Au2SiS3 [Cc], at 300 K | ML-r2SCAN+rVV10 | lattice contribution to thermal conductivity in the isotopically pure limit: 1.42 W/mK
La4CuO7 [C2/m], 300 K | ML-r2SCAN meta-GGA | lattice contribution to thermal conductivity in the isotopically pure limit: 3.9 W/mK
Rb3Y(BO3)2 [Pnnm], temperature: 300 | ML-r2SCAN meta-GGA | r2SCAN-BTE orientationally averaged lattice thermal conductivity at room temperature in the isotopically pure limit: 1.05 W/mK
LiMo2O4I2Br3 [P-1], temperature: 300 | ML-r2SCAN+rVV10 | r2SCAN-BTE orientationally averaged lattice thermal conductivity at room temperature in the isotopically pure limit: 1.93 W/mK
Cs5ZnBiP2 [Pnma] | ML-r2SCAN meta-GGA | r2SCAN-BTE orientationally averaged lattice thermal conductivity at room temperature in the isotopically pure limit: 0.282 W/mK
ZnCdSe2 [I-42d], temperature: 300 | ML-r2SCAN+rVV10 | r2SCAN-BTE orientationally averaged lattice thermal conductivity at room temperature in the isotopically pure limit: 6.1 W/mK
In2Sc4O9 [P-1], temperature: 300 | ML-r2SCAN meta-GGA | r2SCAN-BTE orientationally averaged lattice thermal conductivity at room temperature in the isotopically pure limit: 7.4 W/mK
Rb2InGaTe4 [I-42m], 300 K | ML-r2SCAN+rVV10 | lattice contribution to thermal conductivity in the isotopically pure limit: 1.36 W/mK
InCo8Sb7Se8 [P213] | ML-r2SCAN meta-GGA | r2SCAN-BTE orientationally averaged lattice thermal conductivity at room temperature in the isotopically pure limit: 4.6 W/mK
K2Y2Mg4Se7S [P1], temperature: 300 | ML-r2SCAN meta-GGA | r2SCAN-BTE orientationally averaged lattice thermal conductivity at room temperature in the isotopically pure limit: 1.67 W/mK
InSi [P213] | ML-r2SCAN meta-GGA | r2SCAN-BTE orientationally averaged lattice thermal conductivity at room temperature in the isotopically pure limit: 4.5 W/mK
Cs2Tl2PdSn2Te9 [P21/c] | ML-r2SCAN+rVV10 | r2SCAN-BTE orientationally averaged lattice thermal conductivity at room temperature in the isotopically pure limit: 0.252 W/mK